Estimates, from a fitted model

Does anyone have the ML-estimated highest Raman-active frequency of Tl2TeCl4 handy?
It's 250 cm⁻¹.
Similarly, the ML-estimated highest optical mode frequency of Y0.7Gd0.3Br3 is 211 cm⁻¹.